Formula; Symmetry; Functional; Total DOS at the Fermi energy [per eV per atom]
Sn2Ta9O6; P-31m; ML-DFT (r2SCAN); 0.36